At the ML-DFT-r2SCAN level, CsCuPaS₄ [No. 11] shows a phonon-limited resistivity at 300 K of 58 μΩ cm.
According to ML-DFT-PBEsol, K₂Ga₃SbRh₄ [No. 139] has a phonon-limited resistivity at 300 K of 29 μΩ cm.
According to ML-PBEsol + spin-orbit coupling, KHf₄S₈ [No. 166] has a phonon-limited resistivity at 300 K of 74 μΩ cm.
At the ML-DFT-r2SCAN level, Sr2Pm3Zn6Cu13Ge13 [P4mm] shows a phonon-limited resistivity at 300 K of 20 μΩ cm.
According to ML-DFT-r2SCAN, Ta₆Ge₅ [No. 72] has a phonon-limited resistivity at 300 K of 151 μΩ cm.
At the ML-DFT-r2SCAN level, Er₄HgS₂ [No. 63] shows a phonon-limited resistivity at 300 K of 77 μΩ cm.
According to ML-DFT-r2SCAN, Zr24Si5Sn10C6N3 [R32] has a phonon-limited resistivity at 300 K of 71 μΩ cm.
At the ML-DFT-r2SCAN level, Sc₂InS [No. 166] shows a phonon-limited resistivity at 300 K of 29 μΩ cm.
According to ML-DFT-r2SCAN, Y7FeNi4B14Ir14 [Cm] has a phonon-limited resistivity at 300 K of 61 μΩ cm.
At the ML-DFT-PBEsol level, Zn₂La₂CaHfZr₃N₈ [No. 156] shows a phonon-limited resistivity at 300 K of 43 μΩ cm.
According to ML-DFT-r2SCAN, Y₄In₂O [No. 139] has a phonon-limited resistivity at 300 K of 82 μΩ cm.
According to ML-DFT-r2SCAN, LaPt₄B [No. 191] has a phonon-limited resistivity at 300 K of 30 μΩ cm.
At the ML-DFT-r2SCAN level, CsPd₉CuSiAs₂ [No. 38] shows a phonon-limited resistivity at 300 K of 32 μΩ cm.
According to ML-DFT-PBEsol, Zr₅N₆ [No. 12] has a phonon-limited resistivity at 300 K of 32 μΩ cm.
According to ML-DFT-PBEsol, SrCuGe [Pnma] has a phonon-limited resistivity at 300 K of 51 μΩ cm.
At the ML-DFT-r2SCAN level, Co₃GeSe₅ [No. 10] shows a phonon-limited resistivity at 300 K of 68 μΩ cm.
According to ML-DFT-r2SCAN, VOs₃P₈ [No. 194] has a phonon-limited resistivity at 300 K of 69 μΩ cm.
According to ML-DFT-r2SCAN, Zr₃Cr₉B₈Mo₈ [No. 12] has a phonon-limited resistivity at 300 K of 77 μΩ cm.
According to ML-DFT-r2SCAN, ThMgRh₂ [No. 225] has a phonon-limited resistivity at 300 K of 20 μΩ cm.
At the ML-DFT-r2SCAN level, La₃Zn₄ [No. 148] shows a phonon-limited resistivity at 300 K of 198 μΩ cm.
At the ML-PBEsol + spin-orbit coupling level, CaAu2 [P6/mmm] shows a phonon-limited resistivity at 300 K of 11 μΩ cm.
According to ML-DFT-r2SCAN, V₄Au₂C₃ [No. 12] has a phonon-limited resistivity at 300 K of 47 μΩ cm.
At the ML-DFT-PBEsol level, La₂Pd₅Si₂ [No. 123] shows a phonon-limited resistivity at 300 K of 28 μΩ cm.
At the ML-DFT-r2SCAN level, Mn₄Sn₂Bi₂Rh [No. 44] shows a phonon-limited resistivity at 300 K of 72 μΩ cm.
At the ML-DFT-r2SCAN level, HoPt₄B [No. 191] shows a phonon-limited resistivity at 300 K of 31 μΩ cm.
At the ML-DFT-PBEsol level, InRh3Be16Al4 [P3m1] shows a phonon-limited resistivity at 300 K of 21 μΩ cm.
According to ML-PBEsol + spin-orbit coupling, WRu₂Ir [No. 40] has a phonon-limited resistivity at 300 K of 22 μΩ cm.
At the ML-DFT-r2SCAN level, SrSn₂In [No. 225] shows a phonon-limited resistivity at 300 K of 42 μΩ cm.
At the ML-DFT-r2SCAN level, SrAg [No. 62] shows a phonon-limited resistivity at 300 K of 19 μΩ cm.
At the ML-DFT-r2SCAN level, Ni₃RhGe₄ [No. 107] shows a phonon-limited resistivity at 300 K of 29 μΩ cm.
According to ML-DFT-r2SCAN, Y₃Cu₄Si₃Ni₂ [No. 188] has a phonon-limited resistivity at 300 K of 28 μΩ cm.
At the ML-DFT-r2SCAN level, AgAuZnAl [No. 216] shows a phonon-limited resistivity at 300 K of 8 μΩ cm.